Estimated by a model fitted to DFT

- monoclinic ZrO$_2$, N$_{O}$-Ni$_{i}$ pair: surrogate DFT-HSE06 binding energy (positive if they attract) (N_O(+4) + Ni_i(+2) → N_O–Ni_i(+6)) -1.04 eV
- monoclinic HfO2 in P21/c, As on O's site next to Sr on Hf's site: surrogate DFT-HSE06 binding energy (positive if they attract) (As_O(-1) + Sr_Hf(-2) → As_O–Sr_Hf(-3)) -0.32 eV
- GaN, B$_{Ga}$-Cr$_{i}$ pair: surrogate DFT-HSE06 binding energy (positive if they attract) (B_Ga(0) + Cr_i(+3) → B_Ga–Cr_i(+3)) 1.28 eV
- β-Ga$_2$O$_3$, P$_{O}$-Si$_{O}$ pair: ML-predicted DFT-HSE06 binding energy (positive if they attract) (P_O(+1) + Si_O(+4) → P_O–Si_O(+5)) -0.07 eV
- bixbyite In2O3 in Ia-3, Mo on In's site next to Mo on In's site: estimated DFT-HSE06 binding energy (positive if they attract) (Fermi level at the conduction band's bottom) -0.67 eV
- ordered Hf$_{0.5}$Zr$_{0.5}$O$_2$ in Pc, #7, B$_{Zr}$-Ca$_{Hf}$ pair, modeled as an ordered alloy: estimated DFT-HSE06 binding energy (positive if they attract) (between neutral defects) 1.48 eV
- Si, K$_{Si}$-Na$_{i}$ pair: ML-estimated DFT-HSE06 binding energy (positive if they attract) (between neutral defects) 1.44 eV
- 4H-SiC, As$_{C}$-F$_{C}$ pair: ML-estimated DFT-HSE06 binding energy (positive if they attract) (As_C(+1) + F_C(+1) → As_C–F_C(+2)) 0.61 eV